Surrogate-model predictions

Q: What does estimated r2SCAN+rVV10 give for Ni(100) [Fm-3m] on Nb2Se(001) [C2/m]?
A: The separation work is 2.54 J m⁻².

Task: estimate the estimated r2SCAN+rVV10 result for Amm2 BaTiO3(100) on Fm-3m Ba2MgWO6(100).
Answer: separation work 2.99 J m⁻²

Task: estimate the estimated r2SCAN+rVV10 result for SiO2(101) [I-42d] on KErTe2(10-14) [R-3m].
Answer: separation work 1.67 J m⁻²

Task: estimate the estimated r2SCAN+rVV10 result for SrPd2(111) [Fd-3m] on Ti2InN(0001) [P6_3/mmc].
Answer: separation work 2.72 J m⁻²

Task: estimate the estimated r2SCAN+rVV10 result for IrSi(010) [Pnma] on VB2(10-11) [P6/mmm].
Answer: separation work 3.26 J m⁻²

Q: What does estimated r2SCAN+rVV10 give for Pm-3m Ti3AlC(100) on P42/mnm IrO2(110)?
A: The separation work is 4.84 J m⁻².

Q: What does estimated r2SCAN+rVV10 give for Hf(0001) on IrSi(011) (MnP structure) (remark: this method has passed no lab check, and failed one on pairs that react)?
A: The ideal work of separation (W_sep) is 4.4 J m⁻².

Q: What does estimated r2SCAN+rVV10 give for Ir3Si(110) [I4/mcm] on Bi2Al4O9(001) [Pbam] (remark: this method failed a lab check: work of separation)?
A: The separation work is 1.42 J m⁻².

Task: estimate the estimated r2SCAN+rVV10 result for Mo3Ge(100) [Pm-3n] on CdAs2O6(10-12) [P-31m] (remark: this method failed a lab check: work of separation).
Answer: separation work 3.17 J m⁻²

Task: estimate the estimated r2SCAN+rVV10 result for Zr5Al3C(0001) [P6_3/mcm] on MnPd(110) [P4/mmm].
Answer: separation work 3.42 J m⁻²

Q: What does estimated r2SCAN+rVV10 give for YPt3(100) [Pm-3m] on Al2O3(100) [C2/m] (remark: this method failed a lab check: work of separation)?
A: The separation work is 0.86 J m⁻².

Q: What does estimated r2SCAN+rVV10 give for BaTiO3(100) [P4mm] on SrZn2As2(10-11) [P-3m1]?
A: The separation work is 1.22 J m⁻².

Task: estimate the estimated r2SCAN+rVV10 result for CuAl2(211) [I4/mcm] on TiSb2(110) [I4/mcm].
Answer: separation work 1.87 J m⁻²

Task: estimate the estimated r2SCAN+rVV10 result for Mo(110) [Im-3m] on HfTe5(010) [Cmcm].
Answer: separation work 1.75 J m⁻²

Task: estimate the estimated r2SCAN+rVV10 result for In2Si2O7(110) [C2/m] on K2PtS2(001) [Immm].
Answer: separation work 0.45 J m⁻²

Q: What does estimated r2SCAN+rVV10 give for YAg(110) [Pm-3m] on SrBi2O4(100) [C2/m] (remark: this method failed a lab check: work of separation)?
A: The separation work is 1.15 J m⁻².

Q: What does estimated r2SCAN+rVV10 give for PtO2(010) [Pnnm] on GaAs(110) [F-43m]?
A: The separation work is 2.14 J m⁻².

Task: estimate the estimated r2SCAN+rVV10 result for NbAs2(10-1) [C2/m] on TaAs2(20-1) [C2/m].
Answer: separation work 1.38 J m⁻²

Q: What does estimated r2SCAN+rVV10 give for Pm-3m YbIn(110) on Pnnm CuSe2(101)?
A: The separation work is 2.39 J m⁻².

Q: What does estimated r2SCAN+rVV10 give for a film of Ba(110) on Ta2Si(101) (remark: this method has passed no lab check, and failed one on pairs that react)?
A: The ideal work of separation (W_sep) is 1.73 J m⁻².

Q: What does estimated r2SCAN+rVV10 give for ScAl3(111) [Pm-3m] on Ti3InN(111) [Pm-3m]?
A: The separation work is 3.33 J m⁻².

Q: What does estimated r2SCAN+rVV10 give for LiBr(100) [Fm-3m] on HgCdTe2(100) [P-4m2] [zincblende (110)]?
A: The separation work is 0.19 J m⁻².

Q: What does estimated r2SCAN+rVV10 give for NiAl(110) [Pm-3m] on Hf5Al3N(10-10) [P6_3/mcm]?
A: The separation work is 3.26 J m⁻².

Q: What does estimated r2SCAN+rVV10 give for TmAu(100) [Pm-3m] on Ta2C(0001) [P-3m1]?
A: The separation work is 3.71 J m⁻².

Q: What does estimated r2SCAN+rVV10 give for W5Si3(101) [I4/mcm] on ScPd3(111) [Pm-3m]?
A: The separation work is 3.78 J m⁻².

Task: estimate the estimated r2SCAN+rVV10 result for ZnSiN2(100) [Pna2_1] on NaCl(100) [Fm-3m].
Answer: separation work 0.51 J m⁻²

Task: estimate the estimated r2SCAN+rVV10 result for Fdd2 Y3Ge5(001) on I4/mmm Ba2ZrO4(001) (remark: this method failed a lab check: work of separation).
Answer: separation work 0.68 J m⁻²

Q: What does estimated r2SCAN+rVV10 give for Be(10-11) [P6_3/mmc] on LaRh2(111) [Fd-3m]?
A: The separation work is 2.75 J m⁻².

Task: estimate the estimated r2SCAN+rVV10 result for TaAs2(10-1) [C2/m] on Ni3B(010) [Pnma].
Answer: separation work 3.37 J m⁻²

Q: What does estimated r2SCAN+rVV10 give for PrPt2(100) [Fd-3m] on WSi2(110) [I4/mmm]?
A: The separation work is 3.39 J m⁻².

Q: What does estimated r2SCAN+rVV10 give for CuI(10-10) [P6_3mc] on CuNbO3(110) [C2/m]?
A: The separation work is 0.45 J m⁻².

Task: estimate the estimated r2SCAN+rVV10 result for NbO(100) [Pm-3m] on As2Se3(010) [P2_1/c] (remark: this method failed a lab check: work of separation).
Answer: separation work 2.31 J m⁻²